Properties predicted by machine learning for materials that may not exist (not first-principles results).

ML-HSE06+SOC predicts that the junction between Al0.6875In0.3125N and AlN, (0001) orientation, at the in-plane lattice constant of GaN (remark: this method failed a lab check) has an E_c(AlN) - E_c(In0.3125Al0.6875N) of 1.57 eV.

ML-r2SCAN, quasi-harmonic to first order gives Cu2NiRh5B2 (space group P4/mbm) a r²SCAN orientation-averaged coefficient of linear thermal expansion at 300 K of 9.9 ppm/°C.

ML-r²SCAN gives a-Ge21Te39Se20S20 (remark: a learned potential made the glass) a static dielectric constant of 14.1.

ML-r2SCAN+rVV10 predicts that the strontium magnesium sulfide SrMg2S4 (space group Immm) has a shear modulus of 26.5 GPa.

ML-r²SCAN predicts that the Ru-Zn-Al compound Ru3ZnAl2 (space group Cmmm) has a plasma frequency of 6.42 eV.

ML-r²SCAN gives BiPO3 (space group P213) a conduction-band effective mass of 1.97 mₑ.

ML-r²SCAN gives the (011) surface of Pt3In2Sn2 (space group Immm) a surface energy γ of 0.87 J/m^2.

ML-r2SCAN with HSE06 band edges predicts that the AlN (0001)–AuGa interface (remark: this method failed a lab check) has an n-type Schottky barrier of 2.49 eV.

ML-r²SCAN gives amorphous La46Y35Hf19 oxide (remark: a learned potential made the glass) a static dielectric constant of 22.5.

ML-r²SCAN gives NiCu2Al6 (space group I4/mmm) a shear modulus of 61 GPa.

ML-r²SCAN predicts that one aluminum and one gold atom with their lattice sites swapped in Au-Al compound Au5Al6 (space group Immm) (charge: 0) has a formation energy of a close antisite pair of 0.76 eV.

ML-r2SCAN+rVV10 gives RbTl2LaCl6 (space group R3) a conduction-band effective mass of 18.2 mₑ.